Machine-learning estimates, not calculations

Formula & Method & Remark & Work of separation [J/m²] \\
\hline
Au (111)/TaN-terminated ε-Fe2N-type Ta2N (−12−11) stack & surrogate r2SCAN+rVV10 & this method has passed no lab check, and failed one on pairs that react & 3.11 \\